Output of a DFT surrogate for possibly hypothetical materials.

With ML-HSE06 hybrid DFT, we obtain for a ZnCd₂S₃(100) slab (Cmc2₁) (from the bulk band edges) an ionisation energy of 6.73 eV.
With ML-HSE06, on the structure from r2SCAN+U, we obtain for Fe₂Cr₂O₉ (C2/m) an optical permittivity ε_opt of 4.50.
Calculations on TiAl(101) on Mg₂SiO₄(100) (olivine type) with ML-r2SCAN+rVV10 with HSE06 band edges yield a ΦBn of 2.63 eV.
Calculations on C₁₄H₁₄BrNO₄ (P2₁) with ML-r2SCAN+rVV10 yield a valence-band hole effective mass of 10.4 m₀.
Calculations on Pt(001) on PtSi(111) (MnP type) with ML-r2SCAN+rVV10 (remark: this method failed a lab check) yield a work of interfacial separation per unit area of 3.97 J/m².
Calculations on Sn on the B site in MgAl₂B₂₈ (P1) with ML-HSE06 hybrid DFT (remark: further charges may be stable) yield a (0/-) thermodynamic transition level above the valence band edge of 1.41 eV.
With ML-r2SCANh, we obtain for MgHgSi₂P₄ (I4̄) (remark: without LO-TO splitting) a highest Γ-point phonon frequency of 487 cm^-1.
With ML-r2SCAN+rVV10, we obtain for a NaNdTe₂(101̄1) slab (R3̄m) (from the bulk band edges) (remark: 4f levels left out) an ionisation energy of 4.96 eV.